Estimates, from a fitted model

compound | ML-estimated a-axis lattice constant [ångströms]
PrIn3Si (P4mm), 4.655
SrZnH2 (I4/mmm), 4.126
CeCo6Ge4 (R-3m), 5.926
Ca3.62Gd0.38Bi3 (I-43d), 10.65
Ho3BW0.8Mo0.2O9 (P63), 8.85
Li3ErSi2O7 (P63/mcm), 8.37
Ag1.3K0.7O (Pn-3m), 7.35
NaNi2F6 (P42nm), 5.029
TiSbCrO6 (P42nm), 4.586
Ag3Ta0.1Sb0.9S4 (I-42m), 6.76
As7Ni12Tm2 (P-6), 9.45
La4CdRh (F-43m), 14.50
Ba3PC0.5N0.5 (P63/mmc), 9.07